Estimates from a network trained on simulations for materials that may not exist (not first-principles results)

Compound, Symmetry, Method, Estimated E_gap [eV]
Ni9Rh7, Pm-3m, ML-r2SCAN, 0.0
NiPd3S6, P-31c, ML-r2SCAN, 0.0
La3PdS6, R-3, ML-r2SCAN, 0.2
Li2InIrS4, R-3m, ML-r2SCAN, 1.5